Estimates for ideal, clean interfaces

Compound & Functional & Remark & Result \\
\hline
Im-3m Mo(110) on Pm-3n Mo3Ge(110) & ML-estimated r2SCAN+rVV10 & - & work of separation per unit area 4.95 J m-2 \\
C2/m BaBiO$_{3}$(010) covered by F$\bar{4}$3m BP(110) & ML-estimated r2SCAN+rVV10 & - & work of separation per unit area 1.98 J m-2 \\
Pm-3m YbPd(110) on Amm2 KNbO3(100) & ML-estimated r2SCAN+rVV10 & this method failed a lab check: work of separation & work of separation per unit area 0.69 J m-2 \\
F-43m InSb(110) on P21/m HfS3(001) & ML-estimated r2SCAN+rVV10 & - & work of separation per unit area 0.22 J m-2 \\
P4/mmm MnPt(001) on Pm-3m SrMg(100) & ML-estimated r2SCAN+rVV10 & - & work of separation per unit area 2.96 J m-2 \\
Ce(111) bonded to V$_{2}$C(110) & ML-estimated r2SCAN+rVV10 & this method has passed no lab check, and failed one on pairs that react & interface separation energy 3.31 J m-2 \\
P4/mbm YB4(100) on P4/mbm V3B2(100) & ML-estimated r2SCAN+rVV10 & - & work of separation per unit area 3.55 J m-2 \\
P63/mmc Er(0001) on Pm-3m LaPb3(111) & ML-estimated r2SCAN+rVV10 & - & work of separation per unit area 2.1 J m-2 \\
Fm$\bar{3}$m Ir(111) covered by P$\bar{3}$m1 HfTe$_{2}$(0001) & ML-estimated r2SCAN+rVV10 & - & work of separation per unit area 1.27 J m-2 \\
Pm-3m VIr3(111) on Fm-3m Na2Te(111) & ML-estimated r2SCAN+rVV10 & this method failed a lab check: work of separation & work of separation per unit area 0.94 J m-2 \\
Fddd TiGe2(001) on P213 RhSi(111) & ML-estimated r2SCAN+rVV10 & - & work of separation per unit area 3.3 J m-2 \\
Co(0001) bonded to Ti-terminated Ti$_{2}$AlC(0001) & ML-estimated r2SCAN+rVV10 & this method has passed no lab check, and failed one on pairs that react & interface separation energy 4.83 J m-2 \\
P4/mbm Nb$_{3}$B$_{2}$(100) covered by Cmcm Zr$_{3}$AlN(021) & ML-estimated r2SCAN+rVV10 & - & work of separation per unit area 4.32 J m-2 \\
P63/mmc Ti2AlC(0001) on Fd-3m Ge(100) & ML-estimated r2SCAN+rVV10 & this method failed a lab check: work of separation & work of separation per unit area 3.25 J m-2 \\
Pm$\bar{3}$m Pd$_{3}$Sn(111) covered by P6/mmm YCo$_{5}$(10$\bar{1}$0) & ML-estimated r2SCAN+rVV10 & - & work of separation per unit area 3.04 J m-2 \\
P6$_{3}$/mmc MoSe$_{2}$(0001) covered by I4/mcm Zr$_{2}$Si(101) & ML-estimated r2SCAN+rVV10 & this method failed a lab check: work of separation & work of separation per unit area 0.97 J m-2 \\
P6$_{3}$/mmc MoTe$_{2}$(0001) covered by P6/mmm SrPd$_{5}$(0001) & ML-estimated r2SCAN+rVV10 & this method failed a lab check: work of separation & work of separation per unit area 1.58 J m-2 \\
P4$_{2}$/mbc PdSe(100) covered by P6$_{3}$/mmc YSF(0001) & ML-estimated r2SCAN+rVV10 & - & work of separation per unit area 0.39 J m-2 \\
Pm$\bar{3}$m KMgF$_{3}$(100) covered by Pnnm In$_{4}$Se$_{3}$(100) & ML-estimated r2SCAN+rVV10 & - & work of separation per unit area 0.39 J m-2 \\
P$\bar{4}$2$_{1}$m BaS$_{3}$(100) covered by Cmc2$_{1}$ Ag$_{2}$GeS$_{3}$(110) & ML-estimated r2SCAN+rVV10 & - & work of separation per unit area 0.64 J m-2 \\
Pm$\bar{3}$m Ni$_{3}$Si(100) covered by Pm$\bar{3}$m Sc$_{3}$InN(100) & ML-estimated r2SCAN+rVV10 & - & work of separation per unit area 3.88 J m-2 \\
Cmcm InPO$_{4}$(011) covered by P6$_{3}$mc GaN(11$\bar{2}$0) & ML-estimated r2SCAN+rVV10 & - & work of separation per unit area 1.08 J m-2 \\
P63/mmc C(0001) on P-6m2 TaN(10-10) & ML-estimated r2SCAN+rVV10 & - & work of separation per unit area 0.53 J m-2 \\
Pnma CaTiO$_{3}$(010) covered by I4/mmm BaO$_{2}$(001) & ML-estimated r2SCAN+rVV10 & - & work of separation per unit area 1.5 J m-2 \\